Surrogate-model predictions (not calculations):

Calculations on a pair of Au_Mg and Mg_Au antisite defects in Sr5CaMg4Zn5Au2 (P-6m2) (charge: 0) with ML-r2SCAN yield an energy required to interchange two atoms on nearby lattice sites of 0.3 eV.

With ML-r2SCAN, we obtain for a pair of Li_Tc and Tc_Li antisite defects in LiTcO4 (I-4) (charge: 0) an energy required to interchange two atoms on nearby lattice sites of 5.5 eV.

With ML-r2SCAN+U, we obtain for a pair of Sr_Y and Y_Sr antisite defects in Sr2YWO6 (P21/c) (charge: 0) an energy required to interchange two atoms on nearby lattice sites of 1.1 eV.

With ML-r2SCAN, we obtain for a pair of Nb_Ge and Ge_Nb antisite defects in Nb2Mn3Ge (R-3m) (charge: 0) an energy required to interchange two atoms on nearby lattice sites of 1.4 eV.

With ML-r2SCAN, we obtain for a pair of Si_Ti and Ti_Si antisite defects in Ti4SiN2 (Cmcm) (charge: 0) an energy required to interchange two atoms on nearby lattice sites of 4.4 eV.

Calculations on a pair of Ru_Ge and Ge_Ru antisite defects in GeRu3O8 (Immm) (charge: 0) with ML-r2SCAN yield an energy required to interchange two atoms on nearby lattice sites of -0.1 eV.

Calculations on Al and Zr on each other's sites in ZrAl2 (P63/mmc) (charge: 0) with ML-r2SCAN yield an energy required to interchange two atoms on nearby lattice sites of 3.0 eV.

Calculations on a pair of Ag_P and P_Ag antisite defects in Ag2Nb3PS6 (Pm) (charge: 0) with ML-r2SCAN yield an energy required to interchange two atoms on nearby lattice sites of 1.9 eV.